Surrogate-model predictions

{"compound": "Al2O3", "space_group": "R-3c", "system": "Ta migration by the vacancy mechanism, corundum, on Al's site, paired with a vacancy of Al, charge -1", "method": "ML-DFT (r2SCAN)", "migration barrier [eV]": 2.77}
{"compound": "BN (boron nitride)", "space_group": "#216", "system": "Crᵢ migration, zinc-blende, q=0", "method": "ML-predicted hybrid DFT (HSE06)", "migration barrier [eV]": 1.69}
{"compound": "BAs (boron monoarsenide)", "space_group": "#216", "system": "vacancy-mediated Ti diffusion on the B sublattice, zinc-blende, q=-1", "method": "ML-estimated DFT (r2SCAN)", "migration barrier [eV]": 3.58}
{"compound": "La₂O₃ (lanthanum(III) oxide)", "space_group": "#164", "system": "interstitial vanadium diffusion, hexagonal, q=+1", "method": "ML-DFT (r2SCAN)", "migration barrier [eV]": 1.34}
{"compound": "Ni (nickel)", "space_group": "#225", "system": "vacancy-mediated F diffusion on the Ni sublattice, fcc", "method": "ML-estimated DFT (r2SCAN)", "migration barrier [eV]": 0.98}
{"compound": "ZnO", "space_group": "P63mc", "system": "Fe migration by the vacancy mechanism, wurtzite, on Zn's site, paired with a vacancy of Zn, charge 0", "method": "estimated DFT (r2SCAN)", "migration barrier [eV]": 1.22}
{"compound": "GaN (gallium(III) nitride)", "space_group": "#186", "system": "Taᵢ migration, wurtzite, q=0", "method": "estimated DFT (r2SCAN)", "migration barrier [eV]": 1.3}
{"compound": "InGaZnO₄ (indium gallium zinc oxide)", "space_group": "#10", "system": "Iᵢ migration, ordered crystalline, q=+3", "method": "estimated DFT (r2SCAN)", "migration barrier [eV]": 1.41}
{"compound": "GaAs (gallium(III) arsenide)", "space_group": "#216", "system": "vacancy-mediated S diffusion on the As sublattice, zinc-blende, q=-1", "method": "ML-predicted DFT (r2SCAN)", "migration barrier [eV]": 2.83}
{"compound": "SiC", "space_group": "P63mc", "system": "H migration by the vacancy mechanism, 4H, on Si's site, paired with a vacancy of Si, charge +1", "method": "estimated DFT (r2SCAN)", "migration barrier [eV]": 4.08}
{"compound": "ZnSe (zinc(II) selenide)", "space_group": "#216", "system": "Zrᵢ migration, zinc-blende, q=+2", "method": "ML-predicted DFT (r2SCAN)", "migration barrier [eV]": 1.38}
{"compound": "InP (indium(III) phosphide)", "space_group": "#216", "system": "Kᵢ migration, zinc-blende, q=+1", "method": "estimated DFT (r2SCAN)", "migration barrier [eV]": 1.18}
{"compound": "Y2O3", "space_group": "Ia-3", "system": "F migration by the interstitial mechanism, bixbyite, charge +1", "method": "surrogate hybrid DFT (HSE06)", "migration barrier [eV]": 2.41}
{"compound": "CaF₂ (calcium difluoride)", "space_group": "#225", "system": "Beᵢ migration, fluorite-type, q=+2", "method": "surrogate hybrid DFT (HSE06)", "migration barrier [eV]": 0.96}
{"compound": "CdTe", "space_group": "F-43m", "system": "He migration by the interstitial mechanism, zinc-blende, charge 0", "method": "ML-DFT (r2SCAN)", "migration barrier [eV]": 0.55}
{"compound": "NiSi (nickel monosilicide)", "space_group": "#62", "system": "vacancy-mediated Y diffusion on the Si sublattice, orthorhombic", "method": "ML-predicted DFT (r2SCAN)", "migration barrier [eV]": 1.93}